AlCuOS (P4/nmm, #129), (102) facet, from the bulk band edges
functional: ML-DFT-HSE06
ionization energy: 5.40 eV

UGa2Ge2 (I4/mmm), (101) surface
functional: ML-DFT-r2SCAN
surface energy: 0.83 J/m²

Li2NbFe3Pd10Rh4 (P4/mmm)
functional: ML-DFT-r2SCAN
modulus of elasticity in shear: 71 GPa

Ni2Pt3Hg2 (P-6m2)
functional: ML-DFT-r2SCAN
estimated electronic band gap: 0.00 eV